Within ML-r2SCAN, Sr3Sc4O9 [R-3] is found to have a mean linear CTE at 300 K of 9.5 ppm/°C.
Cu2CoSeO6 [C2/c] was studied in ML-r²SCAN+U, where its mean linear CTE at 300 K equals 8.3 ppm/°C.
Within ML-r2SCAN, BaNi3P7 [R3m] is found to have a mean linear CTE at 300 K of 9.2 ppm/°C.
Within ML-r²SCAN, quasi-harmonic to first order, Bi2SiO5 [C2/c] is found to have a mean linear thermal expansion coefficient at 300 K from r2SCAN of 9.2 ppm/°C.
Mg3Ni20Sb6 [Fm-3m] was studied in ML-r2SCAN, where its mean linear CTE at 300 K equals 14.5 ppm/°C.
Sr3Ir8B6 [Fmmm] was studied in ML-r²SCAN, quasi-harmonic to first order, where its mean linear thermal expansion coefficient at 300 K from r2SCAN equals 7.4 ppm/°C.
Within ML-r²SCAN, quasi-harmonic to first order, Ta3GeAuN2 [I4/mcm] is found to have a mean linear thermal expansion coefficient at 300 K from r2SCAN of 7.6 ppm/°C.
InAl2MgP2 [I-4m2] was studied in ML-r²SCAN+rVV10, quasi-harmonic to first order, where its mean linear thermal expansion coefficient at 300 K from r2SCAN equals 10.1 ppm/°C.
SiO [Pmmn] was studied in ML-r²SCAN, quasi-harmonic to first order, where its mean linear thermal expansion coefficient at 300 K from r2SCAN equals 7.9 ppm/°C.
Within ML-r2SCAN, Sr2Cu6Sn3HgO12 [Pm] is found to have a mean linear CTE at 300 K of 6.7 ppm/°C.
Within ML-r²SCAN, quasi-harmonic to first order, V3Cr3Al2 [Ia-3d] is found to have a mean linear thermal expansion coefficient at 300 K from r2SCAN of 10.8 ppm/°C.
Within ML-r²SCAN, quasi-harmonic to first order, Li3V5O8 [C2/m] is found to have a mean linear thermal expansion coefficient at 300 K from r2SCAN of 12.1 ppm/°C.
ScNbN2 [P6_3/mmc] was studied in ML-r²SCAN, quasi-harmonic to first order, where its mean linear thermal expansion coefficient at 300 K from r2SCAN equals 5.5 ppm/°C.
CaSn3Se3S4 [P4_2/mnm] was studied in ML-r²SCAN+rVV10, where its mean linear CTE at 300 K equals 11.0 ppm/°C.
In3Ga15As16P2 [F-43m] was studied in ML-r²SCAN+rVV10, where its mean linear CTE at 300 K equals 6.0 ppm/°C.
Within ML-r²SCAN, quasi-harmonic to first order, KNa4Ca4(PO4)4F [P1] is found to have a mean linear thermal expansion coefficient at 300 K from r2SCAN of 16.9 ppm/°C.
Zr5Si4 [P41212] was studied in ML-r²SCAN, quasi-harmonic to first order, where its mean linear thermal expansion coefficient at 300 K from r2SCAN equals 7.5 ppm/°C.
Li3H5Rh3C18 [P-4m2] was studied in ML-r²SCAN+rVV10, quasi-harmonic to first order, where its mean linear thermal expansion coefficient at 300 K from r2SCAN equals 9.1 ppm/°C.
Within ML-r2SCAN, C12H19NO7 [P2_1] is found to have a mean linear CTE at 300 K of 23.6 ppm/°C.
Rh4Zn3Ge [P4/mmm] was studied in ML-r²SCAN, quasi-harmonic to first order, where its mean linear thermal expansion coefficient at 300 K from r2SCAN equals 10.7 ppm/°C.
Within ML-r2SCAN, Bi2GeO5 [Cmc21] is found to have a mean linear CTE at 300 K of 9.5 ppm/°C.
RbLiGd2S4 [Cmcm] was studied in ML-r2SCAN, where its mean linear CTE at 300 K equals 15.4 ppm/°C.
Al7GaAg8O16 [Cc] was studied in ML-r2SCAN, where its mean linear CTE at 300 K equals 5.3 ppm/°C.
Within ML-r²SCAN, quasi-harmonic to first order, Ca4Dy4Sc3AlO16 [C2/c] is found to have a mean linear thermal expansion coefficient at 300 K from r2SCAN of 9.3 ppm/°C.